Formula, Symmetry, Functional, Remark, Result
MoLa2Ba3O9, P-3m1, ML-r²SCAN, -, clamped-ion dielectric permittivity ε(∞) 4.55
Si-Al-Zr-O glass (cation ratio Si:Al:Zr = 39:32:29), -, ML-r²SCAN+rVV10, a learned potential made the glass, E_form -3.21 eV atom⁻¹
TaGaMg2O6, P2_1/c, ML-r²SCAN, without LO-TO splitting, top zone-centre optical mode 821 cm^-1
VN(100)/1L ZrSe2, -, ML-r²SCAN+rVV10, -, work of separation without relaxation 0.73 J/m^2
(11-21)-oriented Al2Fe3Y surface, P6/mmm, ML-r²SCAN, -, surface energy per unit area 1.82 J/m^2
amorphous Sr87B13 oxynitride with 11% N, -, ML-r²SCAN+rVV10, a learned potential made the glass, density 4.31 g/cm3
Pd9TaSb2, P4/mmm, ML-r²SCAN, -, plasma energy ħω_p 3.08 eV
TiF2Pt2, P2_1/m, ML-r²SCAN, -, formation energy from the elements -1.93 eV atom⁻¹
VNi2 on InGaP2(110), -, ML-r²SCAN, -, interfacial energy per unit area (γ_int) 0.44 J/m^2
NpMn2Na3S6, C2/m, ML-HSE06 with spin-orbit coupling, -, estimated E_gap 0.61 eV
RuTe2(110) [Pa-3] on top of AgScO2(0001) [R-3m], -, ML-r²SCAN+rVV10 with HSE06 band edges, -, hole barrier from RuTe2 into AgScO2 0.22 eV
IrTe2/1L α-In2Se3 (tetrahedral In down), -, ML-r²SCAN+rVV10, -, work of separation without relaxation 0.28 J/m^2